## amorphous Sn$_{0.62}$Al$_{0.21}$In$_{0.17}$O$_x$
ML-r2SCAN meta-GGA results
remark: a learned potential made the glass
total dielectric constant (electronic + ionic): 14

## GaAlK$_2$As$_2$H$_2$ (space group P1)
ML-r2SCAN meta-GGA results
formation energy per atom: -0.5 eV/atom

## KSb2 (space group C2/m), O on Sb's site, in the growth that favours it most
ML-r2SCAN+rVV10 with HSE06 band edges results
remark: further charges may be stable
E$_{form}$ (E$_F$ at midgap): 1.3 eV

## Cu$_6$Se$_2$S (space group C2/m)
ML-r2SCAN meta-GGA results
predicted bandgap: 0.0 eV

## GaHo4Se6 (space group Cmcm)
ML-HSE06 hybrid DFT results
remark: 4f levels left out
predicted bandgap: 0.0 eV

## P4$_2$/mnm tantalum dioxide (100)/P4$_2$/nmc hafnium oxide (101) junction
ML-r2SCAN+rVV10 results
remark: this method failed a lab check
work of separation per unit area: 2.2 J/m^2

## Fm-3m NaCl(100) on Fd-3m Si(110), fit 2
ML-r2SCAN+rVV10 results
remark: this method failed a lab check
work of separation per unit area: 0.2 J/m^2

## AuCuCl$_4$ (space group C2/c)
ML-HSE06 hybrid DFT results
predicted bandgap: 1.4 eV

## Ni$_2$Mo$_4$N (space group Fd$\bar{3}$m)
ML-r2SCAN meta-GGA results
formation energy per atom: -0.2 eV/atom

## Y2NiCu (space group Amm2), (010) surface
ML-BEEF-vdW, on RPBE's structures results
E$_{ads}$ of CO (BEEF-vdW): -1.9 eV

## SrS (space group Pm-3m), (211) surface, from the bulk band edges
ML-r2SCAN+rVV10 results
ionisation energy: 4.2 eV

## MgRhAu2 (space group Pnma), (100) surface
ML-r2SCAN meta-GGA results
surface energy σ: 1.3 J/m^2

## ZnMgSe$_2$ (space group Pmn2$_1$), Mn dopant on a Mg site (MnMg), at the allowed chemical potentials that minimize its formation energy
ML-r2SCAN+rVV10 with HSE06 band edges results
remark: further charges may be stable
E$_{form}$ (E$_F$ at midgap): -0.1 eV

## GaP0.5625Sb0.4375/Si0.84375Ge0.0625Sn0.09375 on Si0.6875Ge0.3125(001)
ML-HSE06 with spin–orbit coupling results
remark: this method failed a lab check
E$_c$(Si$_{0.84375}$Ge$_{0.0625}$Sn$_{0.09375}$) - E$_c$(GaP$_{0.5625}$Sb$_{0.4375}$): -0.4 eV

## Fe$_3$OC (space group R$\bar{3}$), (10$\bar{1}$0) facet
ML-r2SCAN meta-GGA results
surface energy σ: 1.4 J/m^2

## P63/mmc Hf(10-10) on R-3c CaCO3(0001)
ML-r2SCAN+rVV10 with HSE06 band edges results
remark: this method failed a lab check
n-type Schottky barrier: 2.3 eV